Values estimated by a neural network for real and hypothetical materials (not calculations)

[ML-r²SCAN+rVV10 with HSE06 band edges] RuAl(110) on Y2O3(110) (bixbyite structure): electron barrier = 2.3 eV
[ML-r²SCAN+rVV10] Ta2NiSe6 bilayer (remark: this method failed a lab check): work of separation = 0.34 J/m²
[ML-r²SCAN+rVV10] amorphous silicon boron titanium oxide (Si0.82B0.09Ti0.09O1.955) (remark: a learned potential made the glass): density = 2.3 g/cm³
[ML-HSE06] (110)-oriented tetragonal AgInHfS4 surface (P4122), from the bulk band edges: ionization potential = 6.4 eV